Machine-learning estimates, not calculations

ML-estimated HSE06 run on silicon, Cu interstitial adjacent to one O atom in place of a host Si atom (remark: shallow levels aren't counted) finished: depth of the +1/0 level below the CBM = 0.56 eV
ML-estimated HSE06 run on diamond-cubic Ge in Fd-3m, F_Ge-Cu_i pair (remark: shallow levels aren't counted) finished: transition level below conduction band (+1/0) = 0.51 eV
surrogate DFT-HSE06 run on Si2N2O in Cmc21, O on N's site next to interstitial vanadium (V, which isn't a vacancy) (remark: shallow levels aren't counted) finished: double acceptor level (-/2-) below Ec = 0.93 eV
ML-estimated HSE06 run on wurtzite AlN, Mn_Al-Co_i complex (remark: shallow levels aren't counted) finished: charge transition level (+1/0) below the conduction band minimum = 3.25 eV
ML-HSE06 run on wurtzite ZnO, Ti occupying one Zn site in the first coordination shell of an extra Cr atom between lattice sites (remark: shallow levels aren't counted) finished: transition level below conduction band (+3/+2) = 1.38 eV
surrogate HSE06 run on zircon (ZrSiO4), Be_Zr substitutional defect and Na occupying one Zr site side by side (remark: shallow levels aren't counted) finished: charge transition level (0/-1) below the conduction band minimum = 5.59 eV
ML-predicted HSE06 run on monoclinic HfO2, substitutional Sc on the Hf site in the first coordination shell of N substituting for O (remark: shallow levels aren't counted) finished: CBM-referenced depth of ε(+4/+3) = 4.94 eV
surrogate HSE06 run on 2H-WSe2 in P63/mmc, one Si atom in place of a host W atom and Li at a site normally held by W side by side (remark: shallow levels aren't counted) finished: CBM-referenced depth of ε(-2/-3) = 0.26 eV
estimated HSE06 run on crystalline InGaZnO4, with Ga and Zn ordered in rows, beryllium at a gallium site paired with a nitrogen atom at an interstitial site (remark: shallow levels aren't counted) finished: +2/+1 level below the conduction band minimum = 2.24 eV
ML-HSE06 run on β-Ga2O3, C_Ga-Na_Ga pair (remark: shallow levels aren't counted) finished: distance of the 0/-1 level below the conduction band = 2.75 eV
surrogate HSE06 run on bixbyite In2O3, interstitial Mn atom and an extra Ni atom between lattice sites on neighbouring sites (remark: shallow levels aren't counted) finished: distance of the +3/+2 level below the conduction band = 0.96 eV
ML-HSE06 run on quartz (SiO2) in P3221, C on Si's site next to Na on Si's site (remark: shallow levels aren't counted) finished: energy of the +2/+1 transition below the conduction band bottom = 7.32 eV
ML-predicted HSE06 run on diamond, La_C-P_C complex (remark: shallow levels aren't counted) finished: +2/+1 thermodynamic level below the CBM = 4.05 eV
ML-predicted HSE06 run on bulk 2H-WS2, Fe at a site normally held by W paired with the Na_i defect at nearest-neighbour distance (remark: shallow levels aren't counted) finished: depth of the +1/-1 level below the CBM = 1.06 eV
ML-HSE06 run on zinc-blende InP in F-43m, 1NN complex of O substituting for P with the Sb-on-In substitution (remark: shallow levels aren't counted) finished: ε(+3/+1) measured down from the conduction band edge = 1.24 eV
surrogate HSE06 run on zinc-blende GaSb, I on Sb's site next to interstitial Sb (remark: shallow levels aren't counted) finished: +1/0 transition level relative to the CBM (downward) = 0.13 eV